Calculated results with some random noise added

compound, case, method, remark, kinetic barrier to long-range diffusion (in all three dimensions) [eV]
SnO2, "F_O–V_O pair in charge state +3, rutile", approximate HSE06, "The guest and the vacancy have formal charges of one sign, so they may repel, and be kept together only by the definition", 1.34